Read every value below as a machine-learned estimate of what the stated method would give, not as a calculation or measurement. Some random noise has been added.

This section concerns the Mo_Ge substitutional defect in the first coordination shell of the V_O defect in GeO2 (P3121), whose pair binding energy (energy of the isolated neutral defects minus that of the neutral pair) in ML-predicted HSE06 is 1.9 eV.
Entry for Pd occupying one Zn site and a single Ba atom replacing Zn side by side in ZnO: ML-predicted HSE06 complex binding energy (sum of the two neutral formation energies minus that of the neutral pair) = 0.80 eV.
The ML-predicted HSE06 data give the association energy (energy released on pairing, with all species neutral) for the O_Sb substitutional defect and the Ag_i defect in adjacent positions in the zinc-blende GaSb lattice as 0.97 eV.
With exchange and correlation described by ML-predicted HSE06, the pair dissociation energy (energy needed to split the neutral pair into isolated neutral defects) for interstitial Ag directly beside interstitial Nb in rutile TiO2 is -0.21 eV.
The short answer is that the ML-predicted HSE06 defect-pair binding energy (all species neutral, positive for attraction) for an extra Ag atom between lattice sites in the first coordination shell of Sb on the O sublattice in α-Al2O3 is 4.9 eV.
